compound & space group & method & electronic permittivity \\
\hline
Ag2TiTe2Se & Cmc21 & ML-r²SCAN and r²SCAN+rVV10 & 11.3 \\
KTaO3 & R3c & ML-r2SCAN meta-GGA & 4.66 \\